However they are worded, all statements below give machine-learned estimates of the named method's results, not calculations or measurements. Some random noise has been added.

The surrogate r2SCAN+rVV10 functional places the relaxed interfacial work of separation for the La(111)/fluorite-type CaF2(110) interface with O impurities at 1.0e15 cm⁻² (remark: this method failed a lab check: a work of adhesion's change between two substrates) at 0.9 J/m².
The short answer is that the surrogate r2SCAN segregation energy (dopant energy at the best interface site minus that inside the semiconductor) for NiAs2 (relaxed from COD 9012572) on Si(001) with the H_i defect at the interface (remark: an idealized interface) is about -1.34 eV.
Surrogate HSE06 predicts the binding energy (cost of moving the two defects far apart, all species neutral) for CaF2 containing an interstitial B atom and a single P atom replacing Ca as nearest neighbours to be about 4.45 eV.
Entry for an extra Au atom between lattice sites and O at an interstitial site on neighbouring sites in silicon: surrogate HSE06 complex binding energy (sum of the two neutral formation energies minus that of the neutral pair) = about 0.46 eV.
With exchange and correlation described by surrogate HSE06, the pair binding energy for P occupying one S site directly beside an adsorbed Co atom in monolayer WS2 (remark: all defects neutral) is about 2.6 eV.
Turning to the 1NN complex of one Re atom in place of a host Ga atom with substitutional Ag on the Ga site in GaAs, the surrogate HSE06 neutral-pair binding energy amounts to 0.9 eV.
For the Ta_Ge substitutional defect directly beside Fe occupying one Ge site in SiGe (F-43m), the pair binding energy (energy of the isolated neutral defects minus that of the neutral pair) at the surrogate HSE06 level of theory is about 1.1 eV.
